Output of a DFT surrogate for real and hypothetical materials (not simulated directly).

Within ML-r2SCAN shifted to the HSE06 gap, Na3Sc3HfS8 (space group R-3m) is found to have a refractive index n (λ = 589 nm) of 2.55.
Cr2FeSn6O18 (space group P-31m) was studied in ML-r2SCAN meta-GGA, where its maximum phonon wavenumber equals 734 cm-1.
Within ML-r2SCAN meta-GGA, CaCu6F12 (space group P1) is found to have a vibrational Helmholtz free energy at 298 K of -1 meV per atom.
Li7O2I3 (space group I4/mmm) was studied in ML-r2SCAN meta-GGA, where its predicted lowest direct energy gap with spin–orbit effects equals 4.72 eV.